Estimates, from a fitted model

Each compound, then its ML-estimated heat of formation [eV atom⁻¹]
K5Mn3O13: -1.59
LuCoF5: -3.42
MgH8SeO8: -1.26
CuTiN2: -0.79
TbIO: -3.00
Ho6Cu2Sn6Se2O29: -2.37
Pr4In3Ni10Ir: -0.43
P2Tl5S4Cl9: -0.81
Ag3Ga: -0.05
Na9Mg38: 0.02
Be13In: 0.02
RuBi: 0.17
ErTeBr: -1.77
Rb2GeH6: -0.15
Rb3Er3Bi2O9: -2.53
PAu: -0.08